Values estimated by a neural network for possibly hypothetical materials (not calculations).

β-Al0.75In0.5Ga0.75O3/β-Al1.5In0.5O3 heterostructure grown on β-Al0.5In0.5GaO3(010) by an ML model of a dielectric-dependent hybrid with spin–orbit coupling (remark: this method failed a lab check) -> Ev(β-Al0.75In0.5Ga0.75O3) - Ev(β-Al1.5In0.5O3) 0.25 eV
FePd6Pt intermetallic (space group P321), (30-32) facet by ML-DFT-r2SCAN -> E_vac − EF 4.97 eV
I4/mmm WSi2(110) on Imma Zn2SnO4(010) [spinel (110)] by ML-r2SCAN+rVV10 with HSE06 band edges (remark: this method failed a lab check) -> electron injection barrier 0.18 eV
K3SbS4 (potassium thioantimonate) (space group Pnma), (021) facet by ML-r2SCAN+rVV10 -> surface energy per unit area 0.33 J/m²
Bi2O2Se (103)/TeO2 (110) heterojunction by ML-r2SCAN+rVV10 with HSE06 band edges -> Ev(Bi2O2Se) - Ev(TeO2) 1.03 eV
bilayer Pt2SbTe2 by ML-r2SCAN+rVV10 (remark: this method failed a lab check) -> reversible work of separation per unit interface area 0.559 J/m²
Si0.74Y0.13Hf0.13OxNy glass (N/(N+O) = 0.59) by ML-r2SCAN+rVV10 (remark: a learned potential made the glass) -> mass density (ρ) 4.18 g/cm^3
BiInO3 (bismuth indate) (space group R3c), Li in an interstitial position by an ML model of the study of a defect (r2SCAN, against HSE06's band edges) (remark: further charges may be stable) -> E_f(defect) at EF = (EV + EC)/2 for the most favorable chemical potentials 1.27 eV
Ba0.5Sr0.5ZrO3/La0.5Y0.5LuO3 heterostructure grown on La0.5Y0.5ScO3(001) by an ML model of a dielectric-dependent hybrid with spin–orbit coupling (remark: this method failed a lab check) -> Ev(Ba0.5Sr0.5ZrO3) - Ev(La0.5Y0.5LuO3) -1.00 eV
Sr3Li2Lu4Ag2O13 (space group P2/m) by ML-DFT-HSE06 -> predicted electronic band gap 2.35 eV
Pt3Sn (111) bonded to LaPO4 (001) by ML-r2SCAN+rVV10 (remark: this method failed a lab check) -> interfacial cleavage energy 0.74 J/m²
LaNi3Cu intermetallic (space group P-6m2) by ML-DFT-r2SCAN -> bulk modulus 127 GPa
Be2SnGeTe4O12 (space group Pm) by ML-DFT-r2SCAN -> effective mass of electrons 1.08 m_e
In3SnAt5 (space group P212121) by ML-r2SCAN+rVV10 -> G 6.8 GPa
BeCl2 (beryllium chloride) (space group P42/mnm) by ML-r2SCAN+rVV10 -> effective mass of electrons 0.57 m_e
B92N8 glass (2.094 g/cc) by ML-r2SCAN+rVV10 (remark: a learned potential made the glass) -> formation energy per atom (E_form) 0.13 eV/atom
amorphous Y69Zr19Si7Hf5 oxide by ML-r2SCAN with HSE06's shift (remark: a learned potential made the glass; this method failed a lab check) -> predicted optical gap E_opt from Tauc extrapolation 5.39 eV
LiMoSbO6 (space group Ima2) by ML-G0W0 with spin-orbit coupling -> predicted electronic band gap 4.18 eV
Co (0001) bonded to ZnF2 (110) by ML-r2SCAN+rVV10 (remark: this method failed a lab check) -> interfacial cleavage energy 0.79 J/m²
Ho8BiTe4Se3 (space group R3m) by ML-r2SCAN+rVV10 -> G 39.5 GPa
Ta0.52Ge0.48OxNy glass (N/(N+O) = 0.28) by ML-r2SCAN with HSE06's shift (remark: a learned potential made the glass; this method failed a lab check) -> predicted optical gap E_opt from Tauc extrapolation 3.60 eV
bismuth aluminum selenide Bi3AlSe6 (space group P21/m), (301) facet by ML-r2SCAN+rVV10 -> surface energy per unit area 0.34 J/m²
NiHf4N6 (space group P42/mnm) by ML-DFT-r2SCAN -> ΔHf -1.49 eV/atom
a-HfO2 covered by crystalline PtRe, interfacial oxygen 7 nm⁻² by ML-DFT-r2SCAN (remark: a learned potential made the glass; this method failed a lab check) -> effective work function (EWF) 5.89 eV